Throughout this document, values are a machine-learned model's estimates of what the named functional would produce, not calculations or measurements. Some random noise has been added.

The defect binding energy (pair and separate parts all uncharged, positive means bound) obtained with ML-predicted HSE06 for ZrO2 (P21/c) containing As occupying one O site and S on the O sublattice as nearest neighbours is 1.3 eV.
With the ML-predicted HSE06 functional, the pair binding energy (neutral charge states, negative if unbound) for the nearest-neighbour configuration of the V_O defect and an interstitial Nb atom in α-quartz SiO2 works out to 3.44 eV.
For the 1NN complex of the V_Te defect with substitutional Sb on the Te site in ZnTe (F-43m), we find the ML-predicted HSE06 binding energy (cost of moving the two defects far apart, all species neutral) to be 1.7 eV.
Density functional theory with ML-predicted HSE06 puts the neutral binding energy (referenced to the two isolated neutral defects, positive if pairing is favoured) for θ-Al2O3 containing In occupying one Al site and one vanadium atom in place of a host Al atom as nearest neighbours at 1.1 eV.
For the nearest-neighbour pair of the Pt_i defect and the Ru_i defect in ZnTe, the ML-predicted HSE06 complex binding energy (sum of the two neutral formation energies minus that of the neutral pair) is about 0.8 eV.
If you need the pair binding energy (energy of the isolated neutral defects minus that of the neutral pair) for a pair of adjacent defects in bulk 2H-WSe2 comprising a single Ni interstitial and a single C atom replacing Se, ML-predicted HSE06 gives 1.8 eV.
ML-predicted HSE06 predicts the neutral-state binding energy for the Al_i defect paired with substitutional Cl on the C site at nearest-neighbour distance in SiC (F-43m) to be -0.7 eV.
For reference, the ML-predicted HSE06 neutral-state binding energy for a pair of adjacent defects in CdTe comprising an interstitial H atom and a single Li interstitial is about 0.8 eV.
[ML-predicted HSE06] The binding energy (neutral pair relative to its separate neutral parts, positive if bound) for Bi at a site normally held by Hf next to a single Si atom replacing Hf in HfO2 (P21/c) is 0.6 eV.
ML-predicted HSE06 neutral complex binding energy for an adsorbed Cr atom and one Cu atom adsorbed on the sheet side by side in monolayer WSe2: about 1.8 eV.
The short answer is that the ML-predicted HSE06 binding energy (neutral pair relative to its separate neutral parts, positive if bound) for a defect pair in bixbyite In2O3 with interstitial S next to a single Li interstitial is about 1.3 eV.
In this work, the defect binding energy (pair and separate parts all uncharged, positive means bound) for rutile SnO2 containing a single Ta atom replacing Sn and the Se_O substitutional defect as nearest neighbours at the ML-predicted HSE06 level is -0.59 eV.
Checked the ML-predicted HSE06 pair stabilization energy (energy saved by combining two neutral defects into a neutral complex) for the nearest-neighbour pair of a single O vacancy and the As-on-Ga substitution in crystalline InGaZnO4, with Ga and Zn ordered in rows and got 1.2 eV.
Based on ML-predicted HSE06, the binding energy (separated minus paired, all defects neutral) for the first-neighbour pair formed by one Ta atom in place of a host Sn atom and interstitial Mo in SnO2 (P42/mnm) is estimated at 0.0 eV.
Going by ML-predicted HSE06, the complex binding energy (sum of the two neutral formation energies minus that of the neutral pair) for a complex of substitutional Ni on the Al site and substitutional Ge on the Al site at nearest-neighbour separation in AlAs should be 0.5 eV.
